Q: What does ML-r2SCAN meta-GGA give for orthorhombic Fe4PdCo (space group Pmm2)?
A: The hydrostatic bulk modulus is 178 GPa.

Q: What does ML-r2SCAN meta-GGA give for orthorhombic CaTl4SnF8 (space group Pnma)?
A: The hydrostatic bulk modulus is 29 GPa.

Task: estimate the ML-r2SCAN meta-GGA result for tetragonal BaY2Sn2 (space group I4_1/acd).
Answer: hydrostatic bulk modulus 41 GPa

Q: What does ML-r2SCAN meta-GGA give for triclinic La2CeY2Te2MoO12 (space group P-1)?
A: The hydrostatic bulk modulus is 90 GPa.

Task: estimate the ML-r2SCAN meta-GGA result for Hf3Ni2SrZn3 (space group P-62m).
Answer: hydrostatic bulk modulus 97 GPa

Q: What does ML-r2SCAN meta-GGA give for orthorhombic S6Mo5Ir (space group Immm)?
A: The hydrostatic bulk modulus is 88 GPa.

Task: estimate the ML-r2SCAN meta-GGA result for orthorhombic YScIr2Sn4 (space group Amm2).
Answer: hydrostatic bulk modulus 111 GPa

Q: What does ML-r2SCAN+U give for monoclinic Ta3Cr2RuO16 (space group P2_1)?
A: The hydrostatic bulk modulus is 57 GPa.